A fitted model's guesses for materials that may not exist (not first-principles results):

TiPdO4 in P23 by ML-r2SCAN => below-bandgap Fresnel reflectance 0.27